Rough figures, taken from calculations and perturbed at random

Hf0.5Zr0.5O2 in hafnia's polar orthorhombic form, with Hf and Zr in alternate (001) planes, complex of W at a site normally held by Hf and Sr substituting for Hf at nearest-neighbour separation
functional: approximate HSE06
ε(0/-1) measured down from the conduction band edge: 2.18 eV

monoclinic HfO2, nearest-neighbour configuration of Nb on the Hf sublattice and the Sr-on-Hf substitution
functional: approximate HSE06
transition level below conduction band (-1/-2): 1.33 eV